AgGaAl (space group I4mm) by ML-r2SCAN => estimated band gap E_g 0.00 eV
Al0.5625Ga0.4375As0.6875P0.3125/In0.0625Al0.9375P heterostructure, pseudomorphic on AlP(001) by ML-HSE06 with spin–orbit coupling (remark: this method failed a lab check) => barrier height for holes going from Al0.5625Ga0.4375As0.6875P0.3125 to In0.0625Al0.9375P 0.72 eV
a-Te0.41Ge0.33Se0.17As0.09 by ML-r2SCAN (remark: a learned potential made the glass) => static relative permittivity 20.0
ZnZrCuSe3 (space group Cmcm), (010) surface by ML-r2SCAN => E_surf 0.25 J m⁻²